Surrogate-model predictions

At the surrogate r2SCAN level, Bi_C bound to a nearest-neighbour C vacancy [0] in C (space group Fd-3m) (diamond-cubic) shows a hopping barrier for long-range diffusion of 10.68 eV.
At the estimated HSE06 level, diffusing Bi interstitials in the -1 charge state in SiO2 (space group P3221) (α-quartz) shows a migration barrier of 0.74 eV.
According to ML-r2SCAN, interstitial Mo diffusion in TiO2 (space group P42/mnm) (rutile, charge +4) has a diffusion barrier of 1.53 eV.
According to ML-predicted HSE06, interstitially diffusing Hf carrying total charge 0 in Ge (diamond-cubic) has a migration enthalpy of 1.77 eV.
According to surrogate r2SCAN, interstitially diffusing Al carrying total charge -1 in SiGe (space group F-43m) (ordered zinc-blende) has a diffusion barrier of 1.05 eV.
At the surrogate r2SCAN level, substitutional P on the Ru sublattice diffusing with a Ru vacancy in hcp Ru shows a kinetic barrier to long-range diffusion of 1.76 eV.
According to ML-estimated r2SCAN, W on interstitial sites [+2] in ZnTe (space group F-43m) (zinc-blende) has a migration barrier of 1.12 eV.
According to ML-estimated r2SCAN, interstitial F atoms in NiSi (orthorhombic) has a kinetic barrier to long-range diffusion of 0.51 eV.
According to ML-estimated r2SCAN, Li_Al with a neighbouring V_Al, q = -5 in Al2O3 (θ-phase) has a migration barrier of 2.21 eV.
According to ML-predicted HSE06, I_int in charge state -1 in GeO2 (space group P3121) (α-quartz) has a migration barrier of 0.36 eV.
According to surrogate hybrid DFT (HSE06), interstitial vanadium diffusion in tetragonal SnO (space group P4/nmm) (q = +4) has a migration barrier of 1.02 eV.
According to ML-estimated r2SCAN, Cu substituting Ca and migrating via a Ca vacancy [-2] in CaF2 (fluorite-type) has a migration barrier of 1.84 eV.
At the surrogate HSE06 level, S interstitial carrying total charge 0 in La2O3 (space group P-3m1) (hexagonal) shows a migration enthalpy of 0.96 eV.
According to ML-HSE06, W in interstitial configuration [+3] in Ga2O3 (β-phase) has an energy barrier for diffusion (excluding formation) of 1.5 eV.
At the ML-predicted HSE06 level, the Fe interstitial [+3] in BeO (space group P63mc) (wurtzite) shows a migration barrier of 1.53 eV.
According to estimated r2SCAN, Ni_i in the +1 charge state in SrTiO3 (space group I4/mcm) (tetragonal) has an activation energy for migration of 1.65 eV.
According to ML-r2SCAN, Ga migration by the interstitial mechanism in Y3Al5O12 (space group Ia-3d) (garnet, charge +1) has a migration barrier of 0.61 eV.
According to ML-predicted r2SCAN, diffusing Re interstitials carrying total charge +2 in LiTaO3 (rhombohedral) has a migration barrier of 2.33 eV.
At the ML-predicted HSE06 level, interstitial Co diffusion in ZnSe (space group F-43m) (zinc-blende, charge 0) shows an energy barrier for diffusion (excluding formation) of 0.32 eV.
At the estimated r2SCAN level, C migration by the vacancy mechanism in GaP (space group F-43m) (zinc-blende, on P's site, paired with a vacancy of P, charge +2) shows a migration enthalpy of 2.41 eV.
According to ML-estimated r2SCAN, migration of interstitial tellurium in MgO (space group Fm-3m) (rock-salt, charge +2) has an energy barrier for diffusion (excluding formation) of 1.46 eV.
According to surrogate r2SCAN, the Au_Si-V_Si pair in TiSi2 (space group Fddd) (C54) has an activation energy for migration of 1.47 eV.
According to ML-estimated HSE06, migration of interstitial Sb in Sc2O3 (space group Ia-3) (bixbyite, charge +3) has a migration energy of 1.88 eV.
At the surrogate r2SCAN level, Ca hopping via vacancies in AlAs (space group F-43m) (zinc-blende, on Al's site, paired with a vacancy of Al, charge -4) shows an activation energy for migration of 2.11 eV.